Surrogate-model predictions for materials that may not exist (not first-principles results).

formula	space group	theory	long-wavelength refractive index
BaV2Cr2ReO11	P-1	ML-r2SCAN+U shifted to the HSE06 gap	2.28